| compound | space group | method | remark | result |
|---|---|---|---|---|
| amorphous Fe53Si47 oxide | - | ML-DFT-r2SCAN | a learned potential made the glass | static k value 7.4 |
| monoclinic BaPdH3 | C2/c, No. 15 | ML-DFT-r2SCAN | - | estimated Eg 0.8 eV |